Learned estimates of DFT results for known or invented materials

Compound & Symmetry & Case & Functional & Remark & Result \\
\hline
cubic CaO(100) covered by β-Mo$_{2}$N(001) & - & - & ML-r2SCAN+rVV10 with HSE06 band edges & this method failed a lab check & Schottky barrier Φ$_{n}$ 1.6 eV \\
ZnSTe (Te content 37.5%)/ZnS$_{0.625}$Se$_{0.0625}$Te$_{0.3125}$ heterostructure, coherently strained to (110)-oriented GaAs & - & - & ML-HSE06 + spin-orbit coupling & this method failed a lab check & E$_{c}$(second layer) - E$_{c}$(first layer) -0.1 eV \\
HfTi$_{4}$C$_{5}$ & R$\bar{3}$m & (10$\bar{1}$10) surface plane & ML-r2SCAN & - & E$_{ads}$(O) from r2SCAN -0.1 eV \\
PtTe/InP(100) & - & - & ML-r2SCAN with HSE06 band edges & this method failed a lab check & Schottky barrier Φ$_{n}$ 0.5 eV \\
Hf-terminated SrHfO$_{3}$(010)–Cu$_{3}$Au(111) interface & - & - & ML-r2SCAN+rVV10 & this method failed a lab check & work of separation (WoS) 1.1 J/m^2 \\
Mg2Zn7HgTe10 & I4/mmm & - & ML-r2SCAN & - & compression modulus 45 GPa \\
cubic CaS(100)/hexagonal CdO(0001)B interface, fit 2 & - & - & ML-r2SCAN+rVV10 with HSE06 band edges & - & E$_{v}$(film) - E$_{v}$(substrate) 0.6 eV \\
Nb$_{2}$C(0001)–Ir(111) interface & - & - & ML-r2SCAN+rVV10 & this method failed a lab check & work of separation (WoS) 6.3 J/m^2 \\